A machine-learned model estimated all of the following values to approximate the stated functional; they are not calculations or measurements. Some random noise has been added.

Checked the surrogate HSE06 interstitial trapping energy (energy before capture minus energy after, neutral charge states throughout) for the vacancy-centred In2V cluster in silicon with the Au_i defect attached and got 3.84 eV.
Method: surrogate HSE06; property: neutral complex binding energy; structure: P on the Sn sublattice adjacent to the Br-on-O substitution in rutile SnO2; value: 1.81 eV.
Note on BAs (F-43m) containing the Pt_B substitutional defect and a single Re atom replacing B as nearest neighbours (remark: all defects neutral): pairwise binding energy with surrogate HSE06 is 1.1 eV.
The neutral complex binding energy that surrogate HSE06 assigns to the nearest-neighbour configuration of W on the Ge sublattice and As substituting for Si in SiGe, ordered as zinc blende (the real alloy is random) is 1.4 eV.
The surrogate HSE06 functional places the association energy (energy released on pairing, with all species neutral) for a single Nb interstitial taken up by a vacancy on the N sublattice in AlN at 3.6 eV.
Turning to interstitial vanadium sitting between the MoAl5 film and the Si(111) surface (remark: an idealized interface), the surrogate r2SCAN segregation energy per atom (most stable interface position minus a position inside the semiconductor) amounts to about -1.78 eV.
The surrogate r2SCAN prediction for the solute segregation energy (energy with the dopant at its preferred interface site less that with it in the semiconductor) of the Au interstitial sitting between the YIn3 film and the Si(001) surface (remark: an idealized interface) is about -3.9 eV.
The table lists the surrogate r2SCAN best-site segregation energy for a single Mg atom replacing Si at the Ti (hcp)/Si(001) interface (remark: an idealized interface) as -3.1 eV.
Next is a vacant site bordered by two Mg in substitutional positions in germanium, where surrogate HSE06 puts the total binding energy (energy released on assembling the neutral cluster from isolated neutral defects) at 3.10 eV.
Note that the surrogate r2SCAN interfacial work of separation (both surfaces relaxed, impurity retained by the one that binds it more strongly) for Au(001) deposited over 1/4 ML of Cl on aluminium diboride-type ScB2(10-11) (remark: not checked against measurements) is about 1.2 J/m2.
Next is an empty O lattice site as a nearest neighbour of one Na atom in place of a host La atom in hexagonal La2O3, where surrogate HSE06 puts the defect binding energy (pair and separate parts all uncharged, positive means bound) at about 5.5 eV.
Turning to Nb at an interstitial site at an interface site in the amorphous Hf0.6Mg0.4O1.6/Si(001) stack (remark: an idealized interface; a learned potential made the glass), the surrogate r2SCAN bulk-to-interface transfer energy (dopant energy at the best interface site minus that in the semiconductor) amounts to 0.1 eV.
